Machine-learning estimates, not calculations

polar orthorhombic hafnium oxide [Pca2$_1$], $\mathrm{C_{O}}$-$\mathrm{Mn_{Hf}}$ pair by estimated HSE06 → binding energy E$_b$ (positive if bound) for $\mathrm{C_{O}}^{4+}$ + $\mathrm{Mn_{Hf}}^{-}$ → ($\mathrm{C_{O}}$-$\mathrm{Mn_{Hf}}$)$^{3+}$ 2.98 eV
zinc-blende gallium arsenide [F$\bar{4}$3m], $\mathrm{La_{Ga}}$-$\mathrm{Ta_{Ga}}$ pair by estimated HSE06 → binding energy E$_b$ (positive if bound) for $\mathrm{La_{Ga}}^{0}$ + $\mathrm{Ta_{Ga}}^{2+}$ → ($\mathrm{La_{Ga}}$-$\mathrm{Ta_{Ga}}$)$^{2+}$ 0.11 eV
sinoite (disilicon dinitride oxide), $\mathrm{B_{Si}}$-$\mathrm{K_{Si}}$ pair by estimated HSE06 → binding energy E$_b$ (positive if bound) for $\mathrm{B_{Si}}^{0}$ + $\mathrm{K_{Si}}^{+}$ → ($\mathrm{B_{Si}}$-$\mathrm{K_{Si}}$)$^{+}$ 1.72 eV
alpha-quartz silica, $\mathrm{P_{Si}}$-$\mathrm{Na_{i}}$ pair by ML-HSE06 → binding energy E$_b$ (positive if bound) for E$_F$ at midgap -1.29 eV
wurtzite gallium nitride, $\mathrm{Na_{Ga}}$-$\mathrm{Be_{i}}$ pair by surrogate HSE06 → binding energy E$_b$ (positive if bound) for neutral pair from neutral constituents 7.76 eV
hexagonal boron nitride, $\mathrm{N_{B}}$-$\mathrm{Cr_{i}}$ pair by ML-estimated HSE06 → binding energy E$_b$ (positive if bound) for $\mathrm{N_{B}}^{0}$ + $\mathrm{Cr_{i}}^{+}$ → ($\mathrm{N_{B}}$-$\mathrm{Cr_{i}}$)$^{+}$ 2.54 eV
4H-silicon carbide, $\mathrm{B_{C}}$-$\mathrm{Zn_{C}}$ pair by ML-HSE06 → binding energy E$_b$ (positive if bound) for $\mathrm{B_{C}}^{0}$ + $\mathrm{Zn_{C}}^{+}$ → ($\mathrm{B_{C}}$-$\mathrm{Zn_{C}}$)$^{+}$ 1.36 eV
IGZO [P2/m], $\mathrm{Ba_{Zn}}$-$\mathrm{Zn_{Ga}}$ pair, modeled as an ordered alloy by ML-estimated HSE06 → binding energy E$_b$ (positive if bound) for $\mathrm{Ba_{Zn}}^{0}$ + $\mathrm{Zn_{Ga}}^{0}$ → ($\mathrm{Ba_{Zn}}$-$\mathrm{Zn_{Ga}}$)$^{0}$ 0.39 eV
zinc-blende GeSi, $\mathrm{C_{Si}}$-$\mathrm{Mg_{Ge}}$ pair, modeled as an ordered alloy by ML-HSE06 → binding energy E$_b$ (positive if bound) for E$_F$ at the CBM 0.62 eV
2H-aluminum nitride, $\mathrm{Ag_{Al}}$-$\mathrm{Zr_{Al}}$ pair by estimated HSE06 → binding energy E$_b$ (positive if bound) for $\mathrm{Ag_{Al}}^{2-}$ + $\mathrm{Zr_{Al}}^{0}$ → ($\mathrm{Ag_{Al}}$-$\mathrm{Zr_{Al}}$)$^{2-}$ 0.38 eV
zircon-type hafnium silicate, $\mathrm{Br_{O}}$-$\mathrm{Mn_{i}}$ pair by ML-estimated HSE06 → binding energy E$_b$ (positive if bound) for $\mathrm{Br_{O}}^{+}$ + $\mathrm{Mn_{i}}^{0}$ → ($\mathrm{Br_{O}}$-$\mathrm{Mn_{i}}$)$^{+}$ 0.35 eV
monoclinic gallium oxide, $\mathrm{Ca_{Ga}}$-$\mathrm{Mo_{Ga}}$ pair by surrogate HSE06 → binding energy E$_b$ (positive if bound) for $\mathrm{Ca_{Ga}}^{-}$ + $\mathrm{Mo_{Ga}}^{0}$ → ($\mathrm{Ca_{Ga}}$-$\mathrm{Mo_{Ga}}$)$^{-}$ 0.06 eV
rock-salt magnesium oxide, $\mathrm{Ti_{Mg}}$-$\mathrm{C_{i}}$ pair by ML-estimated HSE06 → binding energy E$_b$ (positive if bound) for $\mathrm{Ti_{Mg}}^{2+}$ + $\mathrm{C_{i}}^{2+}$ → ($\mathrm{Ti_{Mg}}$-$\mathrm{C_{i}}$)$^{4+}$ -1.53 eV
fluorite calcium fluoride, $\mathrm{O_{F}}$-$\mathrm{Be_{i}}$ pair by ML-estimated HSE06 → binding energy E$_b$ (positive if bound) for neutral pair from neutral constituents 3.32 eV
carbon [Fd$\bar{3}$m], $\mathrm{Be_{C}}$-$\mathrm{Ni_{i}}$ pair by ML-estimated HSE06 → binding energy E$_b$ (positive if bound) for $\mathrm{Be_{C}}^{-}$ + $\mathrm{Ni_{i}}^{+}$ → ($\mathrm{Be_{C}}$-$\mathrm{Ni_{i}}$)$^{0}$ 3.77 eV
monoclinic zirconia, $\mathrm{Sc_{Zr}}$-$\mathrm{W_{Zr}}$ pair by ML-HSE06 → binding energy E$_b$ (positive if bound) for $\mathrm{Sc_{Zr}}^{-}$ + $\mathrm{W_{Zr}}^{0}$ → ($\mathrm{Sc_{Zr}}$-$\mathrm{W_{Zr}}$)$^{-}$ 0.08 eV
alpha-alumina [R$\bar{3}$c], $\mathrm{Li_{Al}}$-$\mathrm{W_{Al}}$ pair by estimated HSE06 → binding energy E$_b$ (positive if bound) for neutral pair from neutral constituents 8 eV
diamond cubic silicon [Fd$\bar{3}$m], $\mathrm{C_{Si}}$-$\mathrm{Si_{i}}$ pair by estimated HSE06 → binding energy E$_b$ (positive if bound) for neutral pair from neutral constituents 1.39 eV
HfZrO4 [Pc], vacancy of Hf next to interstitial O, an ordered alloy by ML-estimated HSE06 → binding energy E$_b$ (positive if bound) for E$_F$ at the CBM -0.12 eV
molybdenite (molybdenum disulfide) [P6$_3$/mmc], $\mathrm{As_{S}}$-$\mathrm{Na_{Mo}}$ pair by ML-estimated HSE06 → binding energy E$_b$ (positive if bound) for $\mathrm{As_{S}}^{0}$ + $\mathrm{Na_{Mo}}^{-}$ + h⁺ → ($\mathrm{As_{S}}$-$\mathrm{Na_{Mo}}$)$^{0}$ 1.36 eV
ZnTe [F-43m, No. 216], O dopant on a Te site neighboring a B dopant on a Zn site by ML-HSE06 → binding energy E$_b$ (positive if bound) for E$_F$ at midgap 0.1 eV
B4 zinc oxide, $\mathrm{Ta_{Zn}}$-$\mathrm{V_{Zn}}$ pair by estimated HSE06 → binding energy E$_b$ (positive if bound) for E$_F$ at midgap 3.2 eV
rutile tin dioxide [P4$_2$/mnm], $\mathrm{Be_{Sn}}$-$\mathrm{Sb_{Sn}}$ pair by surrogate HSE06 → binding energy E$_b$ (positive if bound) for $\mathrm{Be_{Sn}}^{2-}$ + $\mathrm{Sb_{Sn}}^{+}$ → ($\mathrm{Be_{Sn}}$-$\mathrm{Sb_{Sn}}$)$^{-}$ 0.99 eV
hexagonal lanthanum oxide [P$\bar{3}$m1], $\mathrm{Al_{La}}$-$\mathrm{Mn_{La}}$ pair by estimated HSE06 → binding energy E$_b$ (positive if bound) for $\mathrm{Al_{La}}^{+}$ + $\mathrm{Mn_{La}}^{+}$ → ($\mathrm{Al_{La}}$-$\mathrm{Mn_{La}}$)$^{2+}$ 0.38 eV